Estimates for ideal, clean interfaces

ML-predicted r2SCAN+rVV10 run on BaSe₃(101) (P4̄2₁m) with an IrGe(001) (Pnma) overlayer (remark: this method failed a lab check: work of separation) finished: work of separation (WoS) = 1 J/m^2
ML-predicted r2SCAN+rVV10 run on I-42m Cu2CdSiTe4(001) on Fm-3m CaSe(100) finished: work of separation (WoS) = 0.6 J/m^2